{"formula": "Al0.0625Ga0.9375As/AlAs0.625Sb0.375 on AlAs0.875Sb0.125(001)", "xc": "ML-HSE06+SOC", "remark": "this method failed a lab check", "Ev(Al₀.₀₆₂₅Ga₀.₉₃₇₅As) - Ev(AlAs₀.₆₂₅Sb₀.₃₇₅) [eV]": -0.03}
{"formula": "In₀.₈₇₅Ga₀.₁₂₅As₀.₂₅P₀.₇₅/In₀.₃₇₅Ga₀.₆₂₅As₀.₉₃₇₅P₀.₀₆₂₅ heterojunction on InP(001)", "xc": "ML-HSE06+SOC", "remark": "this method failed a lab check", "Ev(In₀.₈₇₅Ga₀.₁₂₅As₀.₂₅P₀.₇₅) - Ev(In₀.₃₇₅Ga₀.₆₂₅As₀.₉₃₇₅P₀.₀₆₂₅) [eV]": -0.33}
{"formula": "GaN/In0.25Al0.4375Ga0.3125N on AlN(0001)", "xc": "ML-HSE06+SOC", "remark": "this method failed a lab check", "Ev(GaN) - Ev(In₀.₂₅Al₀.₄₃₇₅Ga₀.₃₁₂₅N) [eV]": -0.04}
{"formula": "InP/Cd₀.₆₈₇₅Hg₀.₃₁₂₅S heterojunction on InP(110)", "xc": "ML-HSE06+SOC", "remark": "this method failed a lab check", "Ev(InP) - Ev(Hg₀.₃₁₂₅Cd₀.₆₈₇₅S) [eV]": 0.60}
{"formula": "InP/In0.5Al0.5As on InAs(001)", "xc": "ML-HSE06+SOC", "remark": "this method failed a lab check", "Ev(InP) - Ev(In₀.₅Al₀.₅As) [eV]": -0.14}
{"formula": "In₀.₀₆₂₅Al₀.₃₁₂₅Ga₀.₆₂₅N/GaN heterojunction on Al₀.₄₇Ga₀.₅₃N(101̄0)", "xc": "ML-HSE06+SOC", "remark": "this method failed a lab check", "Ev(In₀.₀₆₂₅Al₀.₃₁₂₅Ga₀.₆₂₅N) - Ev(GaN) [eV]": -0.16}
{"formula": "AlSb/Al₀.₇₅In₀.₂₅Sb heterojunction on InAs₀.₉₃₇₅P₀.₀₆₂₅(001)", "xc": "ML-HSE06+SOC", "remark": "this method failed a lab check", "Ev(AlSb) - Ev(In₀.₂₅Al₀.₇₅Sb) [eV]": -0.19}
{"formula": "CdTe₀.₁₈₇₅Se₀.₈₁₂₅/Mg₀.₅Zn₀.₅Te heterojunction on ZnTe(001)", "xc": "ML-HSE06+SOC", "remark": "this method failed a lab check", "Ev(CdSe₀.₈₁₂₅Te₀.₁₈₇₅) - Ev(Zn₀.₅Mg₀.₅Te) [eV]": -0.24}
{"formula": "MgSe0.125Te0.875/Cd0.75Mg0.25Te on Zn0.125Cd0.875Te(001)", "xc": "ML-HSE06+SOC", "remark": "this method failed a lab check", "Ev(MgSe₀.₁₂₅Te₀.₈₇₅) - Ev(Cd₀.₇₅Mg₀.₂₅Te) [eV]": -0.53}
{"formula": "GaAs0.1875Sb0.8125/Al0.125Ga0.875Sb on AlAs0.125Sb0.875(001)", "xc": "ML-HSE06+SOC", "remark": "this method failed a lab check", "Ev(GaAs₀.₁₈₇₅Sb₀.₈₁₂₅) - Ev(Al₀.₁₂₅Ga₀.₈₇₅Sb) [eV]": 0.02}
{"formula": "In0.875Ga0.125P/In0.125Al0.8125Ga0.0625As0.4375Sb0.5625 on GaAs(001)", "xc": "ML-HSE06+SOC", "remark": "this method failed a lab check", "Ev(In₀.₈₇₅Ga₀.₁₂₅P) - Ev(In₀.₁₂₅Al₀.₈₁₂₅Ga₀.₀₆₂₅As₀.₄₃₇₅Sb₀.₅₆₂₅) [eV]": -0.77}
{"formula": "Ga₀.₅₆₂₅Al₀.₄₃₇₅As/Ge₀.₀₉₃₇₅Si₀.₉₀₆₂₅ heterojunction on Ge(110)", "xc": "ML-HSE06+SOC", "remark": "this method failed a lab check", "Ev(Al₀.₄₃₇₅Ga₀.₅₆₂₅As) - Ev(Si₀.₉₀₆₂₅Ge₀.₀₉₃₇₅) [eV]": -0.24}
{"formula": "In0.5Al0.25Ga0.25As/Al0.4375Ga0.5625As0.25Sb0.75 on GaSb(001)", "xc": "ML-HSE06+SOC", "remark": "this method failed a lab check", "Ev(In₀.₅Al₀.₂₅Ga₀.₂₅As) - Ev(Al₀.₄₃₇₅Ga₀.₅₆₂₅As₀.₂₅Sb₀.₇₅) [eV]": -0.31}
{"formula": "Si₀.₂₅Ge₀.₆₅₆₂₅Sn₀.₀₉₃₇₅/Si heterojunction on Ge(001)", "xc": "ML-HSE06+SOC", "remark": "this method failed a lab check", "Ev(Si₀.₂₅Ge₀.₆₅₆₂₅Sn₀.₀₉₃₇₅) - Ev(Si) [eV]": 0.49}
{"formula": "Ga₀.₈₇₅Al₀.₁₂₅As/GaP₀.₄₃₇₅As₀.₅₆₂₅ heterojunction on AlAs(001)", "xc": "ML-HSE06+SOC", "remark": "this method failed a lab check", "Ev(Al₀.₁₂₅Ga₀.₈₇₅As) - Ev(GaAs₀.₅₆₂₅P₀.₄₃₇₅) [eV]": 0.04}
{"formula": "GaSb₀.₉₃₇₅As₀.₀₆₂₅/GaSb₀.₅₆₂₅As₀.₄₃₇₅ heterojunction on InP(001)", "xc": "ML-HSE06+SOC", "remark": "this method failed a lab check", "Ev(GaAs₀.₀₆₂₅Sb₀.₉₃₇₅) - Ev(GaAs₀.₄₃₇₅Sb₀.₅₆₂₅) [eV]": 0.35}
{"formula": "ZnTe₀.₃₁₂₅Se₀.₆₈₇₅/CdTe₀.₅Se₀.₅ heterojunction on ZnSe(001)", "xc": "ML-HSE06+SOC", "remark": "this method failed a lab check", "Ev(ZnSe₀.₆₈₇₅Te₀.₃₁₂₅) - Ev(CdSe₀.₅Te₀.₅) [eV]": -0.37}
{"formula": "GaSb₀.₇₅As₀.₂₅/In₀.₅₆₂₅Al₀.₄₃₇₅As₀.₆₈₇₅Sb₀.₃₁₂₅ heterojunction on In₀.₆₂₅Ga₀.₃₇₅P(110)", "xc": "ML-HSE06+SOC", "remark": "this method failed a lab check", "Ev(GaAs₀.₂₅Sb₀.₇₅) - Ev(In₀.₅₆₂₅Al₀.₄₃₇₅As₀.₆₈₇₅Sb₀.₃₁₂₅) [eV]": 0.43}
{"formula": "Ga₀.₅₆₂₅In₀.₄₃₇₅P/In₀.₅₆₂₅Ga₀.₄₃₇₅As₀.₇₅Sb₀.₂₅ heterojunction on InP(001)", "xc": "ML-HSE06+SOC", "remark": "this method failed a lab check", "Ev(In₀.₄₃₇₅Ga₀.₅₆₂₅P) - Ev(In₀.₅₆₂₅Ga₀.₄₃₇₅As₀.₇₅Sb₀.₂₅) [eV]": -0.57}
{"formula": "In₀.₂₅Ga₀.₇₅As₀.₆₈₇₅Sb₀.₃₁₂₅/Ga₀.₁₂₅In₀.₈₇₅P heterojunction on GaSb(001)", "xc": "ML-HSE06+SOC", "remark": "this method failed a lab check", "Ev(In₀.₂₅Ga₀.₇₅As₀.₆₈₇₅Sb₀.₃₁₂₅) - Ev(In₀.₈₇₅Ga₀.₁₂₅P) [eV]": 0.56}
{"formula": "AlSb/In₀.₃₇₅Al₀.₆₂₅As₀.₅₆₂₅Sb₀.₄₃₇₅ heterojunction on In₀.₁₂₅Al₀.₈₇₅Sb(001)", "xc": "ML-HSE06+SOC", "remark": "this method failed a lab check", "Ev(AlSb) - Ev(In₀.₃₇₅Al₀.₆₂₅As₀.₅₆₂₅Sb₀.₄₃₇₅) [eV]": 0.00}
{"formula": "In0.4375Ga0.5625As/GaAs0.25Sb0.75 on In0.625Al0.375As(001)", "xc": "ML-HSE06+SOC", "remark": "this method failed a lab check", "Ev(In₀.₄₃₇₅Ga₀.₅₆₂₅As) - Ev(GaAs₀.₂₅Sb₀.₇₅) [eV]": -0.50}
{"formula": "Si₀.₂₁₈₇₅Ge₀.₇₅Sn₀.₀₃₁₂₅/Ge₀.₅₆₂₅Si₀.₄₃₇₅ heterojunction on Ge(001)", "xc": "ML-HSE06+SOC", "remark": "this method failed a lab check", "Ev(Si₀.₂₁₈₇₅Ge₀.₇₅Sn₀.₀₃₁₂₅) - Ev(Si₀.₄₃₇₅Ge₀.₅₆₂₅) [eV]": 0.13}
{"formula": "AlSb₀.₅As₀.₅/In₀.₆₂₅Al₀.₂₅Ga₀.₁₂₅As₀.₈₁₂₅P₀.₁₈₇₅ heterojunction on InP(110)", "xc": "ML-HSE06+SOC", "remark": "this method failed a lab check", "Ev(AlAs₀.₅Sb₀.₅) - Ev(In₀.₆₂₅Al₀.₂₅Ga₀.₁₂₅As₀.₈₁₂₅P₀.₁₈₇₅) [eV]": 0.17}